Estimates, from a fitted model

For each compound: ML-estimated optical refractive index; ML-estimated bulk modulus B [GPa]
Bi2BaAl2O7 = 1.9, 64
Zn₀.₀₁₈₇Hg₀.₉₁₄₃Ba₂CuO₄.₁₆ = 2.3, 73
K₃LiO₈S₂ = 1.5, 33.3
S2Cl2F3 = 1.7, 8.1
Fe₀.₁₈₈Cr₀.₇₅₂O (#225) = 2.4, 169
Na₃K₀.₀₅Tl₀.₉₅O₂ = 2.0, 35.5
SiMoO4 = 2.1, 168
RbY(WO4)2 (C2/c) = 2.0, 110
Ag₂Br₇GaSr = 1.9, 19.2
Mn₀.₀₂Ge₀.₉₈O₂ = 1.8, 106
Li3Fe3Si11O28 = 1.6, 78
Sr4Zn11N10 = 2.6, 119
F₃FeH₂O₂Pb = 1.9, 53
TeNb2O6 = 2.4, 90
KO₆ScSi₂ = 1.7, 91
Ca₂HgN₂ = 2.6, 75
Al₂O₁₀Sr₄W = 2.0, 129
MgO₇SSe₅ (#33) = 1.9, 28.4
Bi₂Na₆O₂₀S₃Ta₂ = 1.8, 57
H₄MnO₆S (#36) = 1.6, 37.2
K2Mg2(SeO4)3 = 1.6, 41.6
Mg8B5Pd3O15F7 = 1.7, 109
Ba₀.₈Sr₁.₂TiSi₂O₈ = 1.8, 84
Ba₃Mg₂Se₅ = 2.3, 42.0